formula; symmetry; functional; imaginary permittivity ε″ at 633 nm
Ba2FePdZn6; Fm-3m; ML-DFT-r2SCAN; 15.4